Crystal & Space group & System & Theory & Defect formation energy [eV] \\
\hline
AgTeSe4 & P2/c, #13 & neutral V_Se, at the Se-rich extreme & ML-r²SCAN & 0.45 \\
Zr6Al6FeNi2Pd4 & R-3m & neutral Ni vacancy, Ni-rich & ML-r²SCAN & 2.25 \\
TiMo2NiC2 & P63/mmc, #194 & neutral V_C, at the C-rich extreme & ML-GGA-PBEsol & 1.33 \\
LaIn5Cu2 & Cmcm, #63 & neutral V_In, at the In-rich extreme & ML-r²SCAN & 0.44 \\